Estimated by a model fitted to DFT

LiF(100) with a K2PdCl4(001) overlayer / ML-estimated r²SCAN+rVV10 / interfacial work of separation 0.18 J/m²